Estimates, from a fitted model

For each compound: ML-estimated band gap E_g [eV]; ML-estimated bulk modulus [GPa]; ML-estimated total thermal conductivity [W/(m K)]
In0.8Ga0.12As0.2P0.88 is 1.31, 67, 6.2
ScTmO3 is 5.89, 180, 2.92
Na2RbAs is 0.78, 22, 1.08
GaTlSiSe4 is 2.32, 25, 0.63
As0.8P0.2 is 0.36, 36, 4.69
Tl2O0.15S2.85 is 1.64, 23, 0.51
trigonal Zr0.9Hf0.1S0.29Se1.71 (P-3m1) is 1.08, 37, 3.51
HgLi2O2 is 3.30, 53, 4.37